Rough figures, taken from calculations and perturbed at random.

The predicted transition level above valence band (+3/+2) for Al vacancy in alpha-Al2O3 (R-3c) (remark: v_Al(+3) can rearrange into a lower defect; the host may rearrange around v_Al(+3); v_Al(+2) can rearrange into a lower defect; the host may rearrange around v_Al(+2); v_Al can rearrange into a lower defect), using approximate PBE0, is 0.1 eV.
Based on approximate DFT-r2SCAN, the migration barrier (along [0 0 1]) for F_i migration in hcp elemental ruthenium is estimated at 0.8 eV.
For O in place of As at the interface of AlAs on GaAs(001) (1.56×10¹⁴ per cm²) (remark: a nearly equal site gives another shift), the shift of the band offsets (AlAs less GaAs) at the approximate DFT-HSE06 level of theory is about 0.02 eV.
Result for monolayer lanthanum oxychloride stacked on monolayer MoSSe, approximate r²SCAN+rVV10 with HSE06 band edges level, electron barrier from the lower sheet into the upper: about 1.6 eV.
If you need the electron barrier for the 4H-SiC/amorphous Sc0.8Hf0.2O1.6 interface (remark: a learned potential made the glass; this method failed a lab check: barrier for electrons), approximate r²SCAN with hybrid band edges gives 0.6 eV.
